Rough figures, taken from calculations and perturbed at random

baddeleyite-type hafnium(IV) oxide, pair made of an oxygen interstitial and an oxygen interstitial / approximate hybrid DFT (HSE06) / binding energy (positive if they attract) (O_i(+1) + O_i(+1) → O_i–O_i(+2)): 0.73 eV